These calculated values have been blurred a little, so none is exact

monoclinic ZrO2 (P21/c), F on O's site next to Y on Zr's site | approximate DFT-HSE06 | association energy for neutral pair from neutral constituents (> 0 is attractive) 5.25 eV
fluorite-type CoSi2, V_Co-mediated Zr_Co diffusion | approximate DFT-r2SCAN | migration barrier for 3D diffusion 2.37 eV
diamond cubic Si (Fd-3m), As on Si's site next to As on Si's site | approximate DFT-HSE06 | association energy for E_F at midgap (> 0 is attractive) -1.22 eV
HfO2 (No. 29), Sr_Hf-Ti_Hf complex | approximate DFT-HSE06 (remark: the host may rearrange around Sr_Hf–Ti_Hf(0)) | (0/2-) defect level below the bottom of the conduction band 4.11 eV
α-Al2O3, C_O-Ga_Al complex | approximate DFT-HSE06 | association energy for (C_O-Ga_Al) (q = +2) from C_O (q = +2) + Ga_Al (q = 0) (> 0 is attractive) 0.03 eV
4H-SiC (P63mc), Ga on Si's site next to P on Si's site | approximate DFT-HSE06 | association energy for E_F at the VBM (> 0 is attractive) 0.22 eV
wurtzite GaN (P63mc), C on N's site next to interstitial Ga | approximate DFT-HSE06 | association energy for neutral pair from neutral constituents (> 0 is attractive) 3.6 eV
HfSiO4 (No. 141), Al_Si-V_O complex | approximate DFT-HSE06 | association energy for E_F at the VBM (> 0 is attractive) 0.87 eV